A fitted model's guesses for possibly hypothetical materials (not calculations)

Crystal	Functional	Remark	Result
MgSe1−xTex (x = 0.8125)/CdS1−xTex (x = 0.6875), (110) orientation, at the in-plane lattice constant of MgSe0.1875Te0.8125	ML-HSE06 + SOC	this method failed a lab check	VBM of MgSe0.1875Te0.8125 relative to CdS0.3125Te0.6875 -0.54 eV
In0.125Ga0.875As0.9375P0.0625/Ge, (001) orientation, at the in-plane lattice constant of GaP	ML-HSE06 + SOC	this method failed a lab check	VBM of In0.125Ga0.875As0.9375P0.0625 relative to Ge -0.58 eV
In0.0625Al0.4375Ga0.5N/In0.1875Al0.75Ga0.0625N, (0001) orientation, at the in-plane lattice constant of In0.125Ga0.875N	ML-HSE06 + SOC	this method failed a lab check	VBM of In0.0625Al0.4375Ga0.5N relative to In0.1875Al0.75Ga0.0625N 0.08 eV
Zn0.5625Cd0.4375S/Hg0.25Mg0.75Se on CdSe(001)	ML-HSE06 + SOC	this method failed a lab check	VBM of Zn0.5625Cd0.4375S relative to Hg0.25Mg0.75Se 0.07 eV
AlAs1−xPx (x = 0.125)/In0.75Al0.25As0.75P0.25, (001) orientation, at the in-plane lattice constant of In0.4375Al0.5625As	ML-HSE06 + SOC	this method failed a lab check	VBM of AlAs0.875P0.125 relative to In0.75Al0.25As0.75P0.25 -0.27 eV
AlxGa1−xSb (x = 0.625)/Zn0.375Cd0.1875Mg0.4375S0.4375Se0.5625, (001) orientation, at the in-plane lattice constant of InP	ML-HSE06 + SOC	this method failed a lab check	VBM of Al0.625Ga0.375Sb relative to Zn0.375Cd0.1875Mg0.4375S0.4375Se0.5625 2.06 eV
Si1−xGex (x = 0.0625)/Si1−xGex (x = 0.40625), (001) orientation, at the in-plane lattice constant of Zn0.625Cd0.375Se	ML-HSE06 + SOC	this method failed a lab check	VBM of Si0.9375Ge0.0625 relative to Si0.59375Ge0.40625 -0.16 eV
GaAs1−xSbx (x = 0.625)/ZnSe1−xTex (x = 0.875), (110) orientation, at the in-plane lattice constant of InAs	ML-HSE06 + SOC	this method failed a lab check	VBM of GaAs0.375Sb0.625 relative to ZnSe0.125Te0.875 0.71 eV
In0.125Ga0.875As0.4375Sb0.5625/GaSb, (001) orientation, at the in-plane lattice constant of GaSb	ML-HSE06 + SOC	this method failed a lab check	VBM of In0.125Ga0.875As0.4375Sb0.5625 relative to GaSb -0.09 eV
GaAs/MgS1−xSex (x = 0.4375), (001) orientation, at the in-plane lattice constant of GaAs	ML-HSE06 + SOC	this method failed a lab check	VBM of GaAs relative to MgS0.5625Se0.4375 2.09 eV
GaAs/Al0.1875Ga0.8125As0.125Sb0.875, (110) orientation, at the in-plane lattice constant of Zn0.75Cd0.25Se	ML-HSE06 + SOC	this method failed a lab check	VBM of GaAs relative to Al0.1875Ga0.8125As0.125Sb0.875 -0.79 eV
ZnSe/In0.3125Al0.6875P on GaAs(001)	ML-HSE06 + SOC	this method failed a lab check	VBM of ZnSe relative to In0.3125Al0.6875P -0.15 eV
GaAs/In0.4375Al0.1875Ga0.375As, (001) orientation, at the in-plane lattice constant of InP	ML-HSE06 + SOC	this method failed a lab check	VBM of GaAs relative to In0.4375Al0.1875Ga0.375As 0.26 eV
In0.125Ga0.875As0.0625Sb0.9375/InxAl1−xAs (x = 0.8125), (001) orientation, at the in-plane lattice constant of InAs	ML-HSE06 + SOC	this method failed a lab check	VBM of In0.125Ga0.875As0.0625Sb0.9375 relative to In0.8125Al0.1875As 0.67 eV
Si1−xGex (x = 0.28125)/Si1−xGex (x = 0.5), (110) orientation, at the in-plane lattice constant of Ge	ML-HSE06 + SOC	this method failed a lab check	VBM of Si0.71875Ge0.28125 relative to Si0.5Ge0.5 -0.11 eV
ZnS1−xTex (x = 0.375)/In0.5625Ga0.4375As0.125P0.875, (110) orientation, at the in-plane lattice constant of GaAs	ML-HSE06 + SOC	this method failed a lab check	VBM of ZnS0.625Te0.375 relative to In0.5625Ga0.4375As0.125P0.875 -0.18 eV